compound, theory, remark, mass density ρm [g cm⁻³]
amorphous B87Mo13 oxide, ML-r2SCAN+rVV10, a learned potential made the glass, 2.5